an ML model of the study of a defect (r2SCAN, against HSE06's band edges) gives Mg on the Cu site (MgCu) in Cu₂ZnGeTeS₃ in #8 (remark: further charges may be stable) a mid-gap defect formation energy in the most favourable chemical-potential limit of 0.86 eV.
ML-DFT-r2SCAN predicts that TiAl₃ on AlN(0001̄) has an interface energy of 1.80 J m-2.
ML-r2SCAN+rVV10 with HSE06 band edges gives orthorhombic ZnGeN₂(100)/hexagonal MoSe₂(0001) a valence band discontinuity ΔEv (positive if higher in the film) of -1.13 eV.
ML-DFT-r2SCAN gives amorphous 65.5ZnO–19Lu₂O₃–15.5ZrO₂ (mol%) (remark: a learned potential made the glass) an εs of 15.6.
ML-r2SCAN+rVV10 gives bilayer GeS (remark: this method failed a lab check) an ideal work of separation of 0.461 J m-2.
ML-r2SCAN+rVV10 with HSE06 band edges gives Pm-3m NiAl(110) on I4/mmm SnF4(001) (remark: this method failed a lab check) an n-type barrier height of 0.00 eV.
ML-r2SCAN with hybrid band edges predicts that the a-Sc₀.₇Sn₀.₃ON₀.₄₃/Ge interface (remark: a learned potential made the glass; this method failed a lab check) has a ΔEc (insulator relative to the semiconductor) of 1.18 eV.
ML-DFT-r2SCAN gives Zr₆CN₂ in #162 an estimated bandgap of 0.00 eV.